Estimated by a model fitted to DFT

ML-predicted r2SCAN+rVV10 predicts that Im-3m W(110) on Fm-3m Ag(110) has a work of separation of 2.86 J/m².